ML-r2SCAN meta-GGA gives the (100) surface of tetragonal Co5 Ni6 Pt1 in P4/n a WF of 4.57 eV.
ML-r2SCAN meta-GGA predicts that the (10-17) surface of ZrAg6PPd3 in R-3m has a WF of 4.44 eV.
ML-r2SCAN meta-GGA predicts that the (103) surface of SiAl in P4/nmm has a WF of 4.29 eV.
ML-r2SCAN meta-GGA gives the (102) surface of tetragonal Ni1 Pd2 Zn1 in P4/mmm a WF of 4.70 eV.